Learned estimates of DFT results:

cubic In2O3(100)/hexagonal MoS2(0001), lattice match 2
functional: ML-r2SCAN+rVV10
interfacial dipole energy: 0.5 eV

tetragonal Ba2OTe(001)/cubic Si(110)
functional: ML-r2SCAN+rVV10
interfacial dipole energy: -2.1 eV

Pm-3m Sr3SnO(110) on P63/mmc InSe(0001)
functional: ML-r2SCAN+rVV10
interfacial dipole energy: -2.8 eV

P63/mmc InGaO3(10-12) on Fm-3m MnS(100)
functional: ML-r2SCAN+rVV10
interfacial dipole energy: 1.0 eV

Fm-3m K2PdCl6(110) on Pbcn CaB2O4(101)
functional: ML-r2SCAN+rVV10
interfacial dipole energy: -0.1 eV

monoclinic ZnSiO3(110)/tetragonal ZrO2(101)
functional: ML-r2SCAN+rVV10
interfacial dipole energy: 0.7 eV

Pm-3m RuAl(110) on I41/a AgTcO4(001)
functional: ML-r2SCAN+rVV10
interfacial dipole energy: -0.7 eV

monoclinic CoGe(001)/orthorhombic LaAsTe(100)
functional: ML-r2SCAN+rVV10
interfacial dipole energy: 1.7 eV

cubic NbN(100)/trigonal La2O3(0001)
functional: ML-r2SCAN+rVV10
interfacial dipole energy: 0.7 eV

tetragonal Ca2ZnN2(001)/hexagonal GaN(0001)B, lattice match 3
functional: ML-r2SCAN+rVV10
interfacial dipole energy: -3.2 eV

cubic VIr3(110)/cubic Lu2O3(100)
functional: ML-r2SCAN+rVV10
interfacial dipole energy: 1.3 eV

tetragonal WSi2(110)/cubic LiCl(100)
functional: ML-r2SCAN+rVV10
interfacial dipole energy: 0.6 eV